Estimated by a model fitted to DFT

{"formula": "monoclinic ZrO2", "case": "Na on the Zr site beside Ba in place of one Zr atom", "xc": "ML-predicted HSE06", "binding energy of the pair in charge state 0 [eV]": 1.87}
{"formula": "monoclinic HfO2", "sg": "P21/c", "case": "Ti occupying one Hf site with an extra Mn atom between lattice sites as its nearest neighbour", "xc": "ML-predicted HSE06", "binding energy for Ti_Hf(-1) + Mn_i(-1) → Ti_Hf–Mn_i(-2) [eV]": 0.25}
{"formula": "Si-I", "case": "interstitial vanadium atom next to an interstitial vanadium atom", "xc": "ML-predicted DFT-HSE06", "association energy for Fermi energy at mid-gap (positive means attraction) [eV]": 0.85}
{"formula": "w-AlN", "case": "single Sn atom replacing Al and Na occupying one Al site on neighbouring sites", "xc": "ML-HSE06", "reaction energy gain for Na_Al(0) + Sn_Al(+1) → Na_Al–Sn_Al(+1) [eV]": 0.33}
{"formula": "α-Al2O3", "case": "Nb on Al's site next to interstitial Mn", "xc": "ML-HSE06", "binding energy when E_F lies at the valence band's top [eV]": -2.46}
{"formula": "wurtzite GaN", "case": "Te-on-N substitution immediately neighbouring a single Fe interstitial", "xc": "ML-HSE06", "neutral-state association energy [eV]": 0.27}
{"formula": "cubic GaAs", "case": "Ti-on-Ga substitution and a single C atom replacing Ga on neighbouring sites", "xc": "ML-predicted HSE06", "binding energy at E_F = the conduction band's bottom [eV]": 0.34}
{"formula": "beta-Ga2O3", "sg": "C2/m", "case": "nearest-neighbour pair of Ti substituting for Ga and Mn substituting for Ga", "xc": "ML-estimated HSE06", "pair binding energy at total charge +1 [eV]": 0.14}
{"formula": "3C-SiC", "case": "vacancy on the Si site beside Te in place of one Si atom", "xc": "estimated HSE06", "binding energy (positive if they attract) (Te_Si(+2) + v_Si(0) → Te_Si–v_Si(+2)) [eV]": 0.41}
{"formula": "zinc-blende SiGe", "sg": "F-43m", "case": "nearest-neighbour configuration of one Ni atom in an interstitial position and the As-on-Ge substitution, an ordered alloy", "xc": "estimated HSE06", "Fermi-level-dependent binding energy at the valence band's top [eV]": -0.07}